# Learned estimates of DFT results for possibly hypothetical materials (not calculations)

ML-r2SCAN+rVV10 predicts that amorphous In67La33 oxide (remark: a learned potential made the glass) has a formation energy of -2.4 eV/atom.

ML-r2SCAN gives amorphous Fe-Mo-W-Ta alloy (19 at.% Mo, 15 at.% W and 11 at.% Ta, balance Fe) (remark: a learned potential made the glass) a formation energy of 0.3 eV/atom.